Estimates, from a fitted model

For each compound: ML-estimated tensile modulus [GPa]; ML-estimated thermal conductivity [W/(m K)]; ML-estimated Debye temperature θ_D [K]
Sm2Hf2O7 235 2.0 460
Fe11As2 149 11 340
HfZrCN 439 51 580
YGe$_{3}$ 110 20 330
Zr1.65Mn1.35 121 5.0 330
Hf0.22Ti0.78 115 17 300
Ti$_{0.92}$V$_{0.08}$C 461 31 910
Ce$_{2}$Zr$_{2}$O$_{7}$ 217 2.5 490
C$_{7}$H$_{6}$MgN$_{4}$ (space group C2/c, No. 15) 26.2 4.1 360
Zr$_{3}$Si$_{0.16}$Ge$_{0.84}$C$_{2}$ 278 25 560
Zr$_{5}$P$_{4}$Ni$_{4}$ 249 7.8 460
YZrAs 134 11 310
Te$_{2}$CS 19.8 2.2 150
RbHf6C2N11 135 3.6 320
Ti0.86Hf0.14N 451 44 730
HfP$_{0.16}$N$_{0.84}$ 360 26 400
PtNbTaAlVC$_{5}$ 301 13 480
ZrN$_{0.9009}$P$_{0.0091}$ 383 64 560
Se$_{2}$C 7.2 4.4 110
Fe$_{0.96}$Ni$_{0.04}$ 194 64 450
Ta$_{0.06}$V$_{0.94}$C 458 31 900
TiV$_{4}$InN$_{4}$ 285 9 560
TiCoGa (space group F$\bar{4}$3m, No. 216) 186 7.8 430
Dy$_{3}$Nb$_{0.78}$Ta$_{0.22}$O$_{7}$ 199 1.0 430